Machine-learning estimates, not calculations

With ML-HSE06, we obtain for a single As atom replacing In and Na at a site normally held by Zn side by side in crystalline InGaZnO4, with Ga and Zn ordered in rows (remark: shallow levels aren't counted) a transition level for +1/-1 relative to the VBM of 2.82 eV. Calculations on Re on interstitial sites, q = +3 in ZrSiO4 [I41/amd] (zircon-type) with surrogate r2SCAN yield a migration enthalpy of 1.07 eV. Calculations on the B-on-Si substitution and substitutional In on the Si site on neighbouring sites in beta-Si3N4 with estimated HSE06 yield a defect-pair binding energy for B_Si(0) + In_Si(0) → B_Si–In_Si(0) of 0.9 eV. With ML-HSE06, we obtain for the Mn_C-P_C complex in C [Fd-3m] a complex binding energy, Mn_C(+1) + P_C(+1) → Mn_C–P_C(+2) of -1.66 eV. Calculations on an interstitial Mn atom adjacent to Zr occupying one La site in rhombohedral LaAlO3 with surrogate HSE06 yield a stabilization energy of the pair in Zr_La(+1) + Mn_i(+3) → Zr_La–Mn_i(+4) of 0.29 eV. Calculations on Sb in interstitial configuration, q = +5 in hafnon, HfSiO4 with ML-predicted r2SCAN yield a migration energy of 1.8 eV. With ML-estimated HSE06, we obtain for the Zn_Mg-Co_i pair in MgO [Fm-3m] a binding energy (positive if they attract) (Fermi level at mid-gap) of 0.36 eV. With ML-predicted r2SCAN, we obtain for migration of interstitial I in SiC [P63mc] (4H, charge -1) a migration enthalpy of 1.34 eV. With surrogate HSE06, we obtain for Ru migration by the interstitial mechanism in ZnSe [F-43m] (zinc-blende, charge +2) a rate-limiting migration barrier of 1.15 eV. Calculations on the 1NN complex of the Li interstitial with the Ge-on-Si substitution in low quartz (SiO2) with ML-estimated HSE06 (remark: shallow levels aren't counted) yield a E_C − ε(+1/-1) of 2.33 eV. With ML-HSE06, we obtain for a nearest-neighbor pair of N substituting for O and Lu on the Hf site in monoclinic HfO2 a binding energy (positive if they attract) (Fermi level at the host's own trapped hole's level) of 1 eV. Calculations on phosphorus at a lanthanum site paired with yttrium substituting for lanthanum in hexagonal La2O3 [P-3m1] with ML-estimated HSE06 (remark: shallow levels aren't counted) yield a transition level above valence band (-2/-3) of 4.78 eV.